crystal; space group; system; method; remark; result
KGeIO6; C2/m; (130) surface; ML-r²SCAN; -; ionization potential 6.8 eV
ordered KCdBr₀.₇₅Cl₂.₂₅ (100); C2/c, No. 15; -; ML-r2SCAN+rVV10; -; ionization potential 6.8 eV
perovskite praseodymium scandate (001) deposited on rhombohedral lanthanum aluminate (10-14); -; -; ML-r2SCAN+rVV10 with HSE06 band edges; 4f levels left out; band offset VBM(film) − VBM(substrate) 0.2 eV
amorphous La₂O₃-doped SiO₂ (3.6 mol% La₂O₃); -; -; ML-r²SCAN; a learned potential made the glass; predicted band gap (tail states included) 4.9 eV
a-Se₇₅Sb₁₄S₁₁; -; -; ML-r2SCAN+D3; a learned potential made the glass; energy of formation 0.0 eV atom⁻¹
MgSc3TlAgH6F9; P-1; -; ML-r²SCAN; without LO-TO splitting; maximum zone-center phonon frequency (no LO-TO splitting) 1977 cm^-1
CuPd(110) on Ti2N(110) (anti-rutile structure); -; -; ML-r2SCAN+rVV10; this method failed a lab check; W_sep 3.7 J m⁻²
aluminum arsenide (001) with an ErGa₂ overlayer; -; -; ML-r2SCAN with HSE06 band edges; "this method failed a lab check; 4f levels left out"; Schottky barrier to the conduction band 0.6 eV